Estimates for ideal, clean interfaces

PdCu$_3$(110) on an YPt$_2$(110) substrate was studied in surrogate r2SCAN+rVV10, where its ideal work of separation (W$_{sep}$) equals 3.82 J m⁻².
LaMg(100) on a KErTe$_2$(10$\bar{1}$1) substrate was studied in surrogate r2SCAN+rVV10 (remark: this method failed a lab check: work of separation), where its ideal work of separation (W$_{sep}$) equals 0.91 J m⁻².
Within surrogate r2SCAN+rVV10, R-3c LaAlO3(01-12) on P63mc MgTe(11-20) is found to have an ideal work of separation (W$_{sep}$) of 1.47 J m⁻².
Within surrogate r2SCAN+rVV10, Cmcm ZrSi(010) on P63/mmc ZrNi3(10-11) is found to have an ideal work of separation (W$_{sep}$) of 4.66 J m⁻².
Within surrogate r2SCAN+rVV10, ZrMo$_2$(100) on a Ni(100) substrate is found to have an ideal work of separation (W$_{sep}$) of 4.66 J m⁻².
Within surrogate r2SCAN+rVV10, PdGa(111) on a SrZn$_2$P$_2$(0001) substrate (remark: this method failed a lab check: work of separation) is found to have an ideal work of separation (W$_{sep}$) of 1.97 J m⁻².
FeNi$_3$(111) on a Ta(100) substrate was studied in surrogate r2SCAN+rVV10, where its ideal work of separation (W$_{sep}$) equals 4.49 J m⁻².
CoPt(101) on a Ti$_2$AlC(0001) substrate was studied in surrogate r2SCAN+rVV10, where its ideal work of separation (W$_{sep}$) equals 5.19 J m⁻².
Within surrogate r2SCAN+rVV10, Co$_2$FeSi(111) on an A15 W(111) substrate is found to have an ideal work of separation (W$_{sep}$) of 6.27 J m⁻².
Within surrogate r2SCAN+rVV10, Fm-3m Pt(100) on Pm-3m TlCl(110) (remark: this method failed a lab check: work of separation) is found to have an ideal work of separation (W$_{sep}$) of 1.19 J m⁻².
Ni$_3$B(010) on a PrB$_6$(111) substrate was studied in surrogate r2SCAN+rVV10, where its ideal work of separation (W$_{sep}$) equals 3.56 J m⁻².
Within surrogate r2SCAN+rVV10, K2PtCl4 (201)/RbBr (100) is found to have an ideal work of separation (W$_{sep}$) of 0.2 J m⁻².